# Predictions of a model fitted to DFT (not simulated directly)

ML-DFT-r2SCAN run on Ba5 O3 (#130) finished: mean interband ε″ (800–2500 nm) = 11.1
ML-r2SCAN shifted to the HSE06 gap run on Mg6Ti5OS15 (C2221) finished: birefringence (λ = 589 nm) = 0.40
ML-DFT-r2SCAN run on Au1 Ir4 Sn3 Y2 (#115) finished: E_form (SOC) = -0.50 eV/atom
ML-r2SCAN+rVV10 run on Ba1 Ca5 S6 (#12) finished: E_CB2 − E_CB1 = 0.79 eV
ML-DFT-r2SCAN run on Hf3 Ir2 Sn3 (#189) finished: abs. cross section per particle volume (small sphere in water, 400–700 nm) = 12.4 μm²/μm³
ML-DFT-r2SCAN run on Ag4 Ca1 La3 (#123) finished: ωp,max = 4.38 eV
ML-DFT-r2SCAN run on Ga5 Rh1 Zn4 (#174) finished: percentage of solar radiation absorbed by an opaque slab = 28.5 %
ML-DFT-r2SCAN run on LaAgIn (F222) finished: best-axis ρλ = 24.4 ×10⁻¹⁶ Ω m²
ML-DFT-r2SCAN run on Fe1 In2 Mg3 Sc8 Zr6 (#187) finished: longitudinal wave velocity = 5.04 km/s
ML-DFT-r2SCAN run on Al1 Ir1 Pt2 (#123) finished: best-axis ρλ = 8.7 ×10⁻¹⁶ Ω m²
ML-r2SCAN+rVV10 run on Pt(001) on Ca-ended CaZrO3(010) (orthorhombic perovskite structure) (remark: this method failed a lab check) finished: effective work of adhesion min(W_sep, 2γ_metal) = 1.49 J/m2
ML-DFT-r2SCAN run on As3 Cu11 Eu1 Ge1 O16 (#14) finished: atomization energy per atom = 4.30 eV/atom